Machine-learning estimates for possibly hypothetical materials:

With ML-r2SCAN+rVV10, we obtain for NaTl2AuSe2 (P-1) a hole mass of 0.55 m_e.

With ML-r2SCAN+rVV10, we obtain for Rb2In9CuBr14Cl6 (F-43m) a hole mass of 6.2 m_e.